Calculated results with some random noise added

[approximate DFT-HSE06] HZO in No. 7, aluminum–tungsten defect pair (Al_Hf–W_Hf), an ordered alloy: transition level ε(+/0) measured from the VBM = 3.75 eV
[approximate DFT-HSE06] bixbyite indium oxide in No. 206, magnesium–molybdenum defect pair (Mg_In–Mo_In) (remark: at or just beyond a band edge in HSE06): transition level ε(+/0) measured from the VBM = 2.52 eV
[approximate DFT-HSE06] silicon, germanium–silicon defect pair (Ge_Si–Siᵢ): transition level ε(0/−) measured down from the CBM = -0.5 eV
[approximate DFT-HSE06] tetragonal SrTiO3 in I4/mcm, Sc on Ti's site next to interstitial H (remark: sensitive to the host's soft mode; the perfect host can distort, which the reference lacks): binding energy E_b (energy released on pairing) for Sc_Ti′ + Hᵢ• ⇌ (Sc_Ti-Hᵢ)× = -0.39 eV
[approximate DFT-HSE06] 4H-SiC in P63mc, Cl on C's site next to a vacancy of Si: transition level ε(2+/+) measured down from the CBM = 2.22 eV
[approximate DFT-HSE06] beta-Ga2O3 in C2/m, F on O's site next to interstitial H: binding energy E_b (energy released on pairing) for F_O• + Hᵢ• ⇌ (F_O-Hᵢ)•• = 0.05 eV
[approximate DFT-HSE06] rutile titanium dioxide, aluminum–fluorine defect pair (Al_Ti–F_O) (remark: sensitive to the host's soft mode): transition level ε(+/0) measured from the VBM = 0.97 eV
[approximate DFT-HSE06] alpha-quartz silica, fluorine–vacancy defect pair (F_O–Vac_Si): transition level ε(−/2−) measured from the VBM = 4.73 eV
[approximate DFT-HSE06] gallium nitride, boron–carbon defect pair (B_Ga–C_N) (remark: B_Ga–C_N(+4) has rearranged away from the named sites; the host may rearrange around C_N(+3)): binding energy E_b (energy released on pairing) for Fermi level at the valence band maximum = 2.1 eV
[approximate DFT-HSE06] corundum (alumina), hafnium–yttrium defect pair (Hf_Al–Y_Al) (remark: some electrons of Hf_Al–Y_Al(-2) may be the host's own): transition level ε(−/2−) measured from the VBM = 7.51 eV
[approximate DFT-HSE06] baddeleyite-type hafnium oxide, fluorine–hydrogen defect pair (F_O–Hᵢ): binding energy E_b (energy released on pairing) for Fermi level at the host's own trapped hole's level = -0.26 eV
[approximate DFT-HSE06] 2H-WS2 in P63/mmc, O on S's site next to interstitial H: binding energy E_b (energy released on pairing) for O_S× + Hᵢ× ⇌ (O_S-Hᵢ)× = 0.8 eV
[approximate DFT-r2SCAN] ZrO2 in P21/c, Ru migration by the interstitial mechanism, monoclinic, charge +1, unpaired electrons: 1: migration energy for two-dimensional diffusion in the (1 0 0) plane = 3.01 eV
[approximate DFT-HSE06] hafnon (hafnium silicate), aluminum–titanium defect pair (Al_Si–Ti_Hf): binding energy E_b (energy released on pairing) for Al_Si′ + Ti_Hf′ ⇌ (Al_Si-Ti_Hf)′′ = -0.34 eV
[approximate DFT-HSE06] rutile GeO2 in P42/mnm, vacancy of O next to a vacancy of O (remark: at or just beyond a band edge in HSE06): transition level ε(0/2−) measured from the VBM = 3.71 eV
[approximate DFT-HSE06] gallium antimonide, silicon–vacancy defect pair (Si_Sb–Vac_Sb) (remark: Si_Sb–v_Sb(-2) can rearrange into a lower defect; the host may rearrange around Si_Sb–v_Sb(-2); Si_Sb–v_Sb can rearrange into a lower defect; v_Sb(-1) can rearrange into a lower defect; v_Sb can rearrange into a lower defect): binding energy E_b (energy released on pairing) for Si_Sb′ + Vac_Sb′ ⇌ (Si_Sb-Vac_Sb)′′ = -0.13 eV
[approximate DFT-HSE06] boron nitride in No. 216, carbon–magnesium defect pair (C_N–Mg_B): binding energy E_b (energy released on pairing) for C_N× + Mg_B× ⇌ (C_N-Mg_B)× = 1.76 eV
[approximate DFT-HSE06] carbon in No. 227, beryllium–germanium defect pair (Be_C–Ge_C): transition level ε(−/2−) measured from the VBM = 3.7 eV
[approximate DFT-HSE06] molybdenite (molybdenum disulfide) in No. 194, carbon–rhenium defect pair (C_S–Re_Mo) (remark: the donor level of Re_Mo is probably too deep): binding energy E_b (energy released on pairing) for C_S′ + Re_Mo• ⇌ (C_S-Re_Mo)× = 0.49 eV
[approximate DFT-HSE06] IGZO in No. 10, gallium–oxygen divacancy (Vac_Ga–Vac_O), an ordered alloy (remark: the host may rearrange around v_Ga–v_O(+2); a lower state of v_Ga–v_O(+2) may be missing; the host may rearrange around v_Ga(0); v_Ga can rearrange into a lower defect): binding energy E_b (energy released on pairing) for Vac_Ga× + Vac_O•• ⇌ (Vac_Ga-Vac_O)•• = 1.57 eV
[approximate DFT-r2SCAN] ZrN in Fm-3m, Ru migration by the vacancy mechanism, rock-salt, on Zr's site, paired with a vacancy of Zr (remark: The lowest form has the vacancy as far from the guest as the definition allows, so they may repel, and be kept together only by the definition): 3D migration barrier = 2.47 eV
[approximate DFT-HSE06] magnesium oxide, magnesium–oxygen divacancy (Vac_Mg–Vac_O): binding energy E_b (energy released on pairing) for Vac_Mg′′ + Vac_O× ⇌ (Vac_Mg-Vac_O)′′ = 0.26 eV
[approximate DFT-HSE06] cubic zinc sulfide, sulfur divacancy (Vac_S–Vac_S): binding energy E_b (energy released on pairing) for Vac_S•• + Vac_S•• ⇌ (Vac_S-Vac_S)•••• = -1.68 eV
[approximate DFT-HSE06] zircon (ZrSiO₄), vacancy–hydrogen defect pair (Vac_O–Hᵢ): transition level ε(2−/3−) measured from the VBM = 6.16 eV